aluminum tantalate in #88 by ML-DFT (r2SCAN) -> energy of formation -3.1 eV/atom
CoAl(110)/Si3N4(0001) (β-silicon nitride structure) interface by ML-r2SCAN+rVV10 with HSE06 band edges -> electron barrier 3.8 eV
BiInTa2O8 in #2 by ML-DFT (r2SCAN) -> mean electron mass 1.9 m_e
Ca6Mg2BeH18 in P-3m1 by ML-DFT (r2SCAN) -> mean electron mass 0.7 m_e
CoAl(100) on a V2Se9(110) substrate by ML-r2SCAN+rVV10 with HSE06 band edges (remark: this method failed a lab check) -> electron barrier 0.8 eV
SrCdO2 in #123 by ML-r2SCANh -> static permittivity 23
SrPuInF9 in #167 by ML-DFT (r2SCAN) -> electronic permittivity 2.3
In0.9375Ga0.0625P–AlAs heterointerface, pseudomorphic on In0.0625Ga0.9375As(001) by ML-HSE06 with spin–orbit coupling (remark: this method failed a lab check) -> electron barrier from the first layer into the second 0.3 eV
YGdCO in P63mc, (11-20) surface, from the bulk band edges by ML-DFT (r2SCAN) -> ionization energy 2.8 eV
Y2Zn in #45 by ML-DFT (PBEsol) -> energy of formation -0.2 eV/atom
a-(Al2O3)0.621(SiO2)0.276(La2O3)0.103 by an ML model of a learned potential -> density 3.3 g/cm³
HfW2GeC2 in #194, (10-12) face by ML-DFT (r2SCAN) -> surface energy 1.8 J/m2
LaHf2NbN4 in P21/m, (001) surface by ML-DFT (r2SCAN) -> surface energy 1.3 J/m2
Al(111)/SrHfO3(001) (orthorhombic perovskite structure) interface by ML-r2SCAN+rVV10 with HSE06 band edges -> electron barrier 1.4 eV
La3Sc3Zn4Ag3Ge6Au in #65 by ML-DFT (r2SCAN) -> shear modulus 49 GPa
Na2Zn3Co3CuSbS10 in #2 by ML-DFT (r2SCAN) (remark: without LO-TO splitting) -> top optical phonon 357 cm-1